These calculated values have been blurred a little, so none is exact

We ran approximate HSE06 on a complex of aluminum replacing a hafnium atom and a Zr_Hf substitution in monoclinic HfO2 (space group P21/c) and found that its binding energy of the neutral pair is 0.86 eV.